{"compound": "intermetallic Ca₂Pd₃Al", "space_group": "R3̄m, #166", "method": "ML-r2SCAN, from the Fermi surface", "average plasma frequency ωp [eV]": 4.6}
{"compound": "amorphous Si₀.₇₂N₀.₂₅O₀.₀₃ (mass density 2.577 g cm⁻³)", "method": "ML-r2SCAN+rVV10", "remark": "a learned potential made the glass", "energy of formation from the elements [eV atom⁻¹]": -0.4}
{"compound": "Al (aluminum)", "space_group": "P6₃/mmc, #194", "system": "dilute Mg solute", "method": "ML-r²SCAN", "ΔH_sol (elemental solute reference) [eV]": 0.3}
{"compound": "Li₅CuN₂ (lithium copper nitride)", "space_group": "P4̄m2, #115", "method": "ML-r²SCAN", "incompressibility [GPa]": 68}
{"compound": "MnSbMoAu6", "space_group": "I-42m", "method": "ML-HSE06", "estimated band gap [eV]": 0.0}
{"compound": "PbO (lead(II) oxide)", "space_group": "Pbcm, #57", "system": "Pb-site Tl (TlPb)", "method": "ML-r2SCAN+rVV10 with HSE06 band edges", "remark": "further charges may be stable", "donor level (+/0) above Ev [eV]": 0.8}
{"compound": "CsZnScS₃ (cesium zinc scandium sulfide)", "space_group": "R3m, #160", "method": "ML-r2SCAN+rVV10", "modulus of rigidity [GPa]": 28}
{"compound": "MgAgAu", "space_group": "Imm2", "method": "ML-r²SCAN", "heat of formation [eV atom⁻¹]": -0.3}